C2Br4Ba2F2O6S2 [P21/c] was studied in ML-HSE06, where its estimated Eg equals 5.05 eV.

Within ML-r²SCAN+U and HSE06, Sr2FeS3 [Immm] is found to have an electronic contribution to the dielectric constant of 5.36.

Within ML-r²SCAN, the Zr₅Te₄/6H-SiC(0001̄) interface is found to have an interfacial energy of 1.72 J/m2.

amorphous Si44Al37Sc19 oxide was studied in an ML model of a learned potential, where its mass density (ρ) equals 2.68 g/cm³.